# Estimates from a network trained on simulations for real and hypothetical materials

ML-DFT-r2SCAN run on Pd₃In₅MnTi₃ (space group Imm2, no. 44) finished: ε1 at 633 nm = 1.1
ML-r2SCAN with spin–orbit coupling run on Se₁₂H₂₆N₂O₁₀ (space group Imm2, no. 44) finished: valence-band spin splitting = 0.59 meV
ML-DFT-r2SCAN run on Se₂Ni₂Ga (space group R-3m, no. 166) finished: magnetic polarization J = 0.018 T
ML-DFT-HSE06 run on VFe₂GaO₆ (space group C2/c, no. 15) finished: energy by which FM order is favored over the best competing order = -82 meV per magnetic atom
ML-DFT-r2SCAN run on Sr2CoH6 (space group P3m1) finished: magnetic polarization J = 0.032 T
ML-DFT-r2SCAN run on NaMg₃H₂As₃O₁₂ (space group C2/c, no. 15) finished: shear-wave speed cs = 3.73 km s⁻¹
ML-DFT-r2SCAN run on Zn₂MgCa₈ (space group C2/m, no. 12) finished: bulk modulus B = 21 GPa
ML-r2SCAN+rVV10 run on ScGaAt2O2 (space group P-1), at 300 K finished: median velocity of the phonons responsible for heat conduction = 1.84 km s⁻¹